ML estimates for real and hypothetical materials (not first-principles results).

## amorphous Sn66In25Zn9 oxide
ML-r2SCAN with HSE06's shift results
remark: a learned potential made the glass; this method failed a lab check
n(633 nm): 2.095

## amorphous zirconium-silicon (41 at.% Zr and 59 at.% Si, 2.215 g/cc)
ML-r2SCAN with HSE06's shift results
remark: a learned potential made the glass; this method failed a lab check
n(633 nm): 2.91

## a-In21.3W8.6Zn6.1O64
ML-r2SCAN with HSE06's shift results
remark: a learned potential made the glass; this method failed a lab check
n(633 nm): 2.075

## amorphous Hf57Co22Si21 oxide
ML-r2SCAN with HSE06's shift results
remark: a learned potential made the glass; this method failed a lab check
n(633 nm): 1.956

## a-Zn24.1Ge9.9W5.5O60.5
ML-r2SCAN with HSE06's shift results
remark: a learned potential made the glass; this method failed a lab check
n(633 nm): 1.921

## a-Sr28.9Ta14.9O36.6N19.7
ML-r2SCAN with HSE06's shift results
remark: a learned potential made the glass; this method failed a lab check
n(633 nm): 2.029

## a-Hf25Sr5.8Al5.4O63.8
ML-r2SCAN with HSE06's shift results
remark: a learned potential made the glass; this method failed a lab check
n(633 nm): 1.969

## a-Zn22.9Ge14.6Ga2.5Al1.7O58.3
ML-r2SCAN with HSE06's shift results
remark: a learned potential made the glass; this method failed a lab check
n(633 nm): 1.876